GaAs/In0.125Al0.75Ga0.125P0.8125Sb0.1875 on GaAs(001)
functional: ML-HSE06 with spin–orbit coupling
remark: this method failed a lab check
hole barrier from the first layer into the second: 0.4 eV

SiGe (18.75% Ge)/SiGe (12.5% Ge) interface, pseudomorphic on Si₀.₇₅Ge₀.₂₅(110)
functional: ML-HSE06 with spin–orbit coupling
remark: this method failed a lab check
hole barrier from the first layer into the second: 0.0 eV

In0.1875Al0.0625Ga0.75As0.4375P0.5625/Al0.75Ga0.25As on Si(110)
functional: ML-HSE06 with spin–orbit coupling
remark: this method failed a lab check
hole barrier from the first layer into the second: 0.1 eV

GaAsP (25% P)/In₀.₂₅Ga₀.₇₅As₀.₅P₀.₅ interface, pseudomorphic on InAs(001)
functional: ML-HSE06 with spin–orbit coupling
remark: this method failed a lab check
hole barrier from the first layer into the second: 0.1 eV

GaPSb (37.5% Sb)/InGaSb (50% In) interface, pseudomorphic on InP(001)
functional: ML-HSE06 with spin–orbit coupling
remark: this method failed a lab check
hole barrier from the first layer into the second: -0.7 eV

InAlP (62.5% In)/GaAsP (18.75% P) interface, pseudomorphic on GaAs(001)
functional: ML-HSE06 with spin–orbit coupling
remark: this method failed a lab check
hole barrier from the first layer into the second: -0.6 eV

InGaP (18.75% In)/InAlP (50% In) interface, pseudomorphic on Ge(110)
functional: ML-HSE06 with spin–orbit coupling
remark: this method failed a lab check
hole barrier from the first layer into the second: 0.3 eV

In₀.₁₈₇₅Ga₀.₈₁₂₅As₀.₆₈₇₅Sb₀.₃₁₂₅/In₀.₁₂₅Al₀.₆₂₅Ga₀.₂₅P interface, pseudomorphic on Al₀.₅Ga₀.₅P(001)
functional: ML-HSE06 with spin–orbit coupling
remark: this method failed a lab check
hole barrier from the first layer into the second: 1.6 eV

InGaP (75% In)/InGaSb (25% In) interface, pseudomorphic on InAs(001)
functional: ML-HSE06 with spin–orbit coupling
remark: this method failed a lab check
hole barrier from the first layer into the second: -0.9 eV

AlP/In₀.₄₃₇₅Ga₀.₅₆₂₅As₀.₄₃₇₅P₀.₅₆₂₅ interface, pseudomorphic on GaAs(001)
functional: ML-HSE06 with spin–orbit coupling
remark: this method failed a lab check
hole barrier from the first layer into the second: -0.7 eV

GaP/Al₀.₅Ga₀.₅As₀.₅P₀.₅ interface, pseudomorphic on GaP(110)
functional: ML-HSE06 with spin–orbit coupling
remark: this method failed a lab check
hole barrier from the first layer into the second: -0.1 eV

AlPSb (6.25% Sb)/GaAs interface, pseudomorphic on GaAs(001)
functional: ML-HSE06 with spin–orbit coupling
remark: this method failed a lab check
hole barrier from the first layer into the second: -0.7 eV